Predictions of a model fitted to DFT for real and hypothetical materials (not first-principles results):

ML-r2SCAN run on amorphous Al28.1Si7.7La2.7O61.5 (remark: a learned potential made the glass) finished: predicted band gap (tail states included) = 4.2 eV
ML-r2SCAN run on amorphous Y13.9Ta12.8Si10.9O37.4N24.9 (remark: a learned potential made the glass) finished: predicted band gap (tail states included) = 2.8 eV
ML-r2SCAN run on amorphous Si77La23 oxynitride with 22% N (remark: a learned potential made the glass) finished: predicted band gap (tail states included) = 3.5 eV
ML-HSE06 run on amorphous gallium-germanium-selenium (11 at.% Ga, 45 at.% Ge and 44 at.% Se) (remark: a learned potential made the glass) finished: predicted band gap excluding tail states = 1.8 eV
ML-r2SCAN run on amorphous Mg52Ta48 oxide (remark: a learned potential made the glass) finished: predicted band gap (tail states included) = 3.9 eV
ML-HSE06 run on amorphous arsenic-tellurium-sulfur (46 at.% As, 48 at.% Te and 6 at.% S) (remark: a learned potential made the glass) finished: predicted band gap excluding tail states = 1.4 eV
ML-HSE06 run on amorphous Si21.4Y12.3Ta1.4O64.9 (remark: a learned potential made the glass) finished: predicted band gap (tail states included) = 5.7 eV
ML-HSE06 run on amorphous gallium-silicon-tellurium-selenium-sulfur (19 at.% Ga, 19 at.% Si, 23 at.% Te, 12 at.% Se and 27 at.% S) (remark: a learned potential made the glass) finished: predicted band gap excluding tail states = 2.3 eV
ML-HSE06 run on amorphous P13Sb10Te66Se11 (remark: a learned potential made the glass) finished: predicted band gap excluding tail states = 1.2 eV
ML-r2SCAN+D3 run on amorphous silicon-arsenic-antimony-tellurium-selenium (21 at.% Si, 14 at.% As, 14 at.% Sb, 14 at.% Te and 37 at.% Se) (remark: a learned potential made the glass) finished: predicted band gap excluding tail states = 1.6 eV
ML-HSE06 run on amorphous germanium-arsenic-tellurium-selenium (14 at.% Ge, 45 at.% As, 15 at.% Te and 26 at.% Se) (remark: a learned potential made the glass) finished: predicted band gap excluding tail states = 1.7 eV
ML-r2SCAN+D3 run on amorphous gallium-silicon-tellurium (13 at.% Ga, 6 at.% Si and 81 at.% Te) (remark: a learned potential made the glass) finished: predicted band gap excluding tail states = 1.0 eV
ML-r2SCAN+D3 run on amorphous As3Te6S (remark: a learned potential made the glass) finished: predicted band gap excluding tail states = 1.0 eV
ML-HSE06 run on amorphous Al17.4Si14.8La4.8O63 (remark: a learned potential made the glass) finished: predicted band gap (tail states included) = 5.6 eV
ML-HSE06 run on amorphous Si68Sc16Ir16 oxide (remark: a learned potential made the glass) finished: predicted band gap (tail states included) = 4.9 eV
ML-r2SCAN run on amorphous Ta29.5Sc4O39.9N26.6 (remark: a learned potential made the glass) finished: predicted band gap (tail states included) = 2.5 eV
ML-HSE06 run on amorphous silicon-antimony-tellurium-selenium (14 at.% Si, 16 at.% Sb, 40 at.% Te and 30 at.% Se) (remark: a learned potential made the glass) finished: predicted band gap excluding tail states = 1.8 eV
ML-r2SCAN+D3 run on amorphous gallium-germanium-selenium (30 at.% Ga, 59 at.% Ge and 11 at.% Se) (remark: a learned potential made the glass) finished: predicted band gap excluding tail states = 1.5 eV
ML-r2SCAN+D3 run on amorphous tellurium-sulfur (87 at.% Te and 13 at.% S) (remark: a learned potential made the glass) finished: predicted band gap excluding tail states = 0.9 eV
ML-r2SCAN run on amorphous Si54Ta36Mg10 oxynitride with 24% N (remark: a learned potential made the glass) finished: predicted band gap (tail states included) = 2.7 eV
ML-r2SCAN+D3 run on amorphous germanium-tellurium-sulfur (22 at.% Ge, 10 at.% Te and 68 at.% S) (remark: a learned potential made the glass) finished: predicted band gap excluding tail states = 2.0 eV
ML-r2SCAN run on amorphous Al21.7Si10.1Ta4.3O63.8 (remark: a learned potential made the glass) finished: predicted band gap (tail states included) = 4.0 eV
ML-HSE06 run on amorphous Si19.2In17O63.8 (remark: a learned potential made the glass) finished: predicted band gap (tail states included) = 4.4 eV
ML-r2SCAN run on amorphous Y16.9Si11.9Al5.4Mg4.2O61.5 (remark: a learned potential made the glass) finished: predicted band gap (tail states included) = 4.5 eV
ML-HSE06 run on amorphous Si15.6Y11.2Ta7.1O66 (remark: a learned potential made the glass) finished: predicted band gap (tail states included) = 5.3 eV
ML-HSE06 run on amorphous gallium-silicon-tellurium-selenium (10 at.% Ga, 16 at.% Si, 30 at.% Te and 44 at.% Se) (remark: a learned potential made the glass) finished: predicted band gap excluding tail states = 1.8 eV
ML-HSE06 run on amorphous Al20.6Si13.2Ti2.9O63.2 (remark: a learned potential made the glass) finished: predicted band gap (tail states included) = 4.6 eV
ML-HSE06 run on amorphous Si15.7La15.3Mg7.3O61.7 (remark: a learned potential made the glass) finished: predicted band gap (tail states included) = 5.6 eV
ML-HSE06 run on amorphous Mg22.6Al15.7Si5.2O56.5 (remark: a learned potential made the glass) finished: predicted band gap (tail states included) = 4.9 eV
ML-HSE06 run on amorphous boron-selenium (22 at.% B and 78 at.% Se) (remark: a learned potential made the glass) finished: predicted band gap excluding tail states = 2.4 eV
ML-HSE06 run on amorphous germanium-arsenic-tellurium (21 at.% Ge, 18 at.% As and 61 at.% Te) (remark: a learned potential made the glass) finished: predicted band gap excluding tail states = 1.3 eV
ML-HSE06 run on amorphous As50Ge15Se31Te4 (remark: a learned potential made the glass) finished: predicted band gap excluding tail states = 1.8 eV